Task: estimate the ML-r2SCAN result for GeNi5Y12 in Immm.
Answer: maximum plasma energy ħω_p 1.77 eV

Q: What does ML-r2SCAN give for Ga6In9Ir2LaZn2 in Cmcm?
A: The maximum plasma energy ħω_p is 4.29 eV.

Task: estimate the ML-r2SCAN result for Mn4Ta2Ti3Zn3 in Pmmm.
Answer: maximum plasma energy ħω_p 3.43 eV

Task: estimate the ML-r2SCAN result for ScInGaGeRhAu in P-1.
Answer: maximum plasma energy ħω_p 4.42 eV

Q: What does ML-r2SCAN give for Bi3Co2 in R-3c?
A: The maximum plasma energy ħω_p is 3.15 eV.

Task: estimate the ML-r2SCAN result for Nb2V3W in R-3m.
Answer: maximum plasma energy ħω_p 3.40 eV

Q: What does ML-r2SCAN give for Ba2NiPdN in P42/mnm?
A: The maximum plasma energy ħω_p is 4.50 eV.

Q: What does ML-r2SCAN give for Co7Ge2Mg21Zn2 in I4/mmm?
A: The maximum plasma energy ħω_p is 2.84 eV.

Task: estimate the ML-r2SCAN+rVV10 result for AuCuTe2 in I-42d.
Answer: maximum plasma energy ħω_p 4.79 eV

Task: estimate the ML-r2SCAN result for Na7S in Cmcm.
Answer: maximum plasma energy ħω_p 4.42 eV

Q: What does ML-r2SCAN give for CoHf4Pt in P4/mmm?
A: The maximum plasma energy ħω_p is 4.37 eV.

Task: estimate the ML-r2SCAN result for Be4Ga3IrMgZr3 in Cmmm.
Answer: maximum plasma energy ħω_p 3.35 eV

Q: What does ML-r2SCAN give for AgCa2Si2 in C2/m?
A: The maximum plasma energy ħω_p is 3.62 eV.

Q: What does ML-r2SCAN+rVV10 give for B2Ba5P4 in Cmce?
A: The maximum plasma energy ħω_p is 1.93 eV.

Q: What does ML-r2SCAN give for O6ScTa2 in P3?
A: The maximum plasma energy ħω_p is 1.95 eV.

Q: What does ML-r2SCAN give for Cu10Ni3B5Pt2 in P-6m2?
A: The maximum plasma energy ħω_p is 5.31 eV.

Task: estimate the ML-r2SCAN result for Hf4Ta2Zn8Zr in P3.
Answer: maximum plasma energy ħω_p 2.60 eV

Task: estimate the ML-r2SCAN result for Sb18Sr11 in I-42d.
Answer: maximum plasma energy ħω_p 1.81 eV

Q: What does ML-r2SCAN+rVV10 give for As3Ce8NRh4 in R-3m?
A: The maximum plasma energy ħω_p is 1.42 eV.

Q: What does ML-r2SCAN give for Al4FeMn3 in Pmmm?
A: The maximum plasma energy ħω_p is 3.45 eV.

Task: estimate the ML-r2SCAN result for AlMnV in I4mm.
Answer: maximum plasma energy ħω_p 3.51 eV

Q: What does ML-r2SCAN give for As2CoZr2 in P6_3/mmc?
A: The maximum plasma energy ħω_p is 2.42 eV.

Task: estimate the ML-r2SCAN result for BiLa4Pt2 in I-42d.
Answer: maximum plasma energy ħω_p 1.52 eV

Q: What does ML-r2SCAN give for Co2Ru6Ir in C2/m?
A: The maximum plasma energy ħω_p is 4.35 eV.

Task: estimate the ML-r2SCAN result for Bi2Cu5Ta in I4/mmm.
Answer: maximum plasma energy ħω_p 5.57 eV

Q: What does ML-r2SCAN give for SrY2Ni in C2/m?
A: The maximum plasma energy ħω_p is 2.27 eV.

Task: estimate the ML-r2SCAN result for MoN3Sn2 in Immm.
Answer: maximum plasma energy ħω_p 5.49 eV

Task: estimate the ML-r2SCAN result for Au3Pd12Sb in P4/mmm.
Answer: maximum plasma energy ħω_p 3.93 eV

Q: What does ML-r2SCAN give for Ca4InSn3 in Pmm2?
A: The maximum plasma energy ħω_p is 3.49 eV.

Q: What does ML-r2SCAN give for Fe2PtTa2 in I4/mmm?
A: The maximum plasma energy ħω_p is 4.63 eV.

Q: What does ML-r2SCAN give for Hf4PdZn in P4/mmm?
A: The maximum plasma energy ħω_p is 4.05 eV.

Task: estimate the ML-r2SCAN result for AlHfPtRh in I-4m2.
Answer: maximum plasma energy ħω_p 3.23 eV